Neural-network predictions for known or invented materials (not calculations)

NaCaF3 (sodium calcium fluoride) [Cmcm] was studied in ML-r²SCAN, where its estimated dE_g^dir/d ln V equals -5.4 eV. Fe4Ru5In intermetallic [P2] was studied in ML-r²SCAN, where its bandwidth of spin-wave excitations equals 240 meV. Within ML-r²SCAN, NaPd3Hg5 intermetallic [P6/mmm] is found to have a L* (CIELAB colour) of 78. Within ML-r²SCAN+rVV10, C20H28AgN10O8 [P-1] is found to have an estimated minimum direct energy gap of 2.0 eV. Within ML-r²SCAN, ordered TiIn1.5Ga0.5 [Fm-3m] is found to have a reflectivity for light of wavelength 450 nm of 51 %. Within ML-r²SCAN, ordered Cd0.75Mg0.25S [I-42m] is found to have a conduction-band polaron binding energy of 26 meV. Within ML-r²SCAN, FePd4Au [P4/mmm] is found to have a reflectivity for light of wavelength 633 nm of 67 %. Sr3NiScO6 (strontium nickel scandium oxide) [C2/c] was studied in ML-r²SCAN+U shifted to the HSE06 gap, where its direct absorption onset at α = 1 μm⁻¹ equals 2.6 eV. Within ML-r²SCAN, TbHoFe4 intermetallic [F-43m] is found to have an average interband contribution to Im(ε) in the 800–2500 nm range of 37. Within ML-r²SCAN, BaHf6TlSe3O8 [I4/mcm] is found to have a volume of 17 Å3/atom. Within ML-r²SCAN shifted to the HSE06 gap, BaLi2SnSe4 (barium lithium tin selenide) [C2/c] is found to have a long-wavelength birefringence of 0.05. Within ML-r²SCAN with HSE06 band edges, vanadium on the tantalum site in rubidium tantalate [C2/m] (remark: further charges may be stable) is found to have an E_CBM - E(-1/0) of 2.2 eV.